## CdSe in P63mc, Cu on Cd's site, in the growth that favours it most
ML-r2SCAN with HSE06 band edges results
remark: further charges may be stable
midgap formation energy: 0.52 eV

## Ca2IrO4 in Pbam, antisite Ca on the Ir sublattice (CaIr), growth conditions most conducive to defect formation
ML-r2SCAN with HSE06 band edges results
remark: further charges may be stable
midgap formation energy: 1.76 eV

## Ba3Sr2Ca3MgNiO10 in Pc, Ni on Sr's site, in the growth that favours it most
ML-r2SCAN with HSE06 band edges results
remark: further charges may be stable
midgap formation energy: 1.36 eV

## ZrO2 in Pbca, Cl on the O site (ClO), growth conditions most conducive to defect formation
ML-r2SCAN with HSE06 band edges results
remark: further charges may be stable
midgap formation energy: 0.66 eV